Crystal & Space group & Method & γ_surf [J/m2] \\
\hline
Ba3AgIO7(131) slab & No. 63 & ML-r²SCAN & 0.7 \\